Output of a DFT surrogate for real and hypothetical materials (not calculations).

## cubic CdSe(110)/Li$_{2}$Se(110) interface
ML-r²SCAN+rVV10 with HSE06 band edges results
valence-band offset (CdSe minus Li$_{2}$Se): 0.44 eV

## CaGaCrS$_{4}$ (Imma, orthorhombic)
ML-r²SCAN results
remark: without LO-TO splitting
highest phonon wavenumber at q = 0 (without LO–TO splitting): 378 cm⁻¹

## AlSiTe (R$\bar{3}$m, rhombohedral), absolute temperature 300 K
ML-r²SCAN+rVV10 results
lattice thermal conductivity κ$_{l}$ in the absence of isotopic disorder: 25.4 W m⁻¹ K⁻¹

## amorphous Si59Te41 oxynitride with 35% N
ML-r²SCAN+rVV10 results
remark: a learned potential made the glass
volumetric mass density: 3.98 g/cm^3

## La$_{3}$Sb$_{2}$H$_{9}$S$_{10}$ (Immm, orthorhombic)
ML-HSE results
estimated E$_{gap}$: 2.75 eV

## GeSe(001)/BaAl$_{2}$O$_{4}$(0001) interface
ML-r²SCAN+rVV10 with HSE06 band edges results
valence-band offset (GeSe minus BaAl$_{2}$O$_{4}$): 3.15 eV

## YScAl$_{5}$N$_{7}$ (Cmc2$_{1}$, orthorhombic)
ML-r²SCAN results
shear modulus: 95 GPa

## non-crystalline indium silicon niobium oxide (In$_{0.69}$Si$_{0.18}$Nb$_{0.13}$O$_{1.72}$)
ML-r²SCAN results
remark: a learned potential made the glass
dielectric constant κ (static): 14.9